Rough figures, taken from calculations and perturbed at random

## SiGe, ordered as zinc blende (the real alloy is random), first-neighbour pair formed by the O_i defect and F at an interstitial site
approximate HSE06 results
remark: F_i(+1) can rearrange into a lower defect; F_i can rearrange into a lower defect
binding energy of the +1 complex: 0.87 eV